Approximate values from a learned model for possibly hypothetical materials (not first-principles results):

compound, space group, system, method, remark, result
monolayer Bi2Se3 on Cr(110), -, -, ML-r²SCAN+rVV10, -, unrelaxed work of separation 5.0 J/m²
Ra2PbTiO6, "Fmmm, orthorhombic", -, ML-r²SCAN, -, predicted band gap 1.2 eV
CaMnFeP2, I-4m2, (001) surface, ML-r²SCAN+rVV10, -, surface energy 1.0 J/m2
Rb2Zn2ThSeS4(312) surface, "C2/m, monoclinic", -, ML-r²SCAN, -, ionization potential 4.9 eV
VIn4(105) surface, "I4/mmm, tetragonal", -, ML-r²SCAN, -, work function 4.0 eV
ordered Mg0.2Hg0.4Zn0.4Se, "I-4m2, tetragonal", "Zn–Mg antisite pair, charge: 0", ML-r²SCAN+rVV10, -, energy to exchange two nearby atoms -0.1 eV
TlPt2Se3, "P-3m1, trigonal", I_{Se} defect, ML-r²SCAN with HSE06 band edges, further charges may be stable, transition level above valence band (+1/0) 0.7 eV
BiI2F, "P-1, triclinic", -, ML-r²SCAN+rVV10, -, bulk modulus 15 GPa
Cs2Be2TlSb11, R3m, Cu on Be's site, "an ML model of the study of a defect (r²SCAN, against HSE06's band edges)", further charges may be stable, "defect's formation energy in mid-gap, under the growth that favours it 0.3 eV"
ordered Ga0.25Al0.75N, "Cm, monoclinic", S_{N} defect, ML-HSE, further charges may be stable, transition level above valence band (+1/0) 4.7 eV
Zr6Sc9In2Sn3B5(001) surface, "Amm2, orthorhombic", -, ML-r²SCAN, -, surface energy 1.3 J/m2
Na2Al(21-30) surface, "P6_3/mmc, hexagonal", -, ML-r²SCAN+rVV10, -, work function 2.7 eV
Rb2PdCl4, P4/mmm, -, ML-r²SCAN+rVV10, without LO-TO splitting, highest zone-center phonon 327 cm-1
Fe4(PO4)3, Cc, -, ML-r²SCAN+U and HSE06, -, electronic permittivity 3.4
GdAl3SiC4(11-20) surface, "P3m1, trigonal", -, an ML model of the study of adsorption in HSE06+D4 (starting from r²SCAN's structures), -, adsorption energy of F by HSE06+D4 -2.2 eV
Ba2AgO2Br, "P1, triclinic", -, ML-r²SCAN+rVV10, -, predicted band gap 2.7 eV
K8RaCdW4ReO20(AsO4), "P1, triclinic", -, ML-r²SCAN, -, bulk modulus 28 GPa
Zn4CaS5, I-4m2, "Ca and Zn on each other's sites, charge: 0", ML-r²SCAN, -, energy to exchange two nearby atoms 0.8 eV
Nb2Si3(010) surface, "Pmmn, orthorhombic", -, ML-r²SCAN+rVV10, -, work function 4.3 eV
monolayer h-BN on Fe(100), -, -, ML-r²SCAN+rVV10 with HSE06 band edges, this method failed a lab check, electron barrier 1.8 eV
LaO1.09N0.27 deposited on GaAs, -, -, ML-r²SCAN with hybrid band edges, a learned potential made the glass; this method failed a lab check, electron barrier 1.1 eV
Ti8As12PdS, P-42m, -, ML-r²SCAN, -, formation energy -0.8 eV/atom
Cs2CaCl4, Pm, "(100) surface, from the bulk band edges", ML-HSE, -, ionization potential 7.1 eV
GaSiAs, "Imm2, orthorhombic", -, ML-r²SCAN+rVV10, -, shear modulus 54 GPa
ScRh16Ir7(010) surface, "Cm, monoclinic", -, ML-r²SCAN, -, surface energy 2.7 J/m2
SrMoO4(100) surface, "I4_1/amd, tetragonal", -, ML-r²SCAN+rVV10, -, ionization potential 7.6 eV
N8Zn5C4(010) surface, "Cmmm, orthorhombic", -, ML-r²SCAN, -, adsorption energy of H by r2SCAN 0.5 eV
Cs2HfO3, "C2/m, monoclinic", -, ML-r²SCAN, -, predicted band gap 4.1 eV
rhenium in tantalum at 600 K, -, -, ML-r²SCAN, -, free energy of segregation to grain boundaries -0.1 eV
"B3 BeTe(110)/trigonal CaMg2N2(0001), coincidence cell 2", -, -, ML-r²SCAN+rVV10, this method failed a lab check, work of separation 0.3 J/m²
Nd3ZnN, "Pnma, orthorhombic", -, ML-GGA-PBEsol, -, resistivity at 300 K 143 μΩ cm
amorphous Sb30As20Se50, -, -, ML-r²SCAN+rVV10, a learned potential made the glass, density 5.1 g/cm³